Estimates for ideal, clean interfaces

At the surrogate r2SCAN+rVV10 level, I4/mmm HfH2(101) on P63/mmc La(0001) shows a work of separation (WoS) of 1.9 J/m².